Estimates, from a fitted model

Table. ML-estimated refractive index n.
ZnTl2Se2O14H12, 1.64
RbH1.5ZnF1.5, 1.61
Y6Te2O13, 1.99
Zn2NiP2O8, 1.70
PbS0.31Se0.69, 4.91
N2H8SnF6, 1.44
MgRb2F4, 1.42
Rb2CaC2O6, 1.59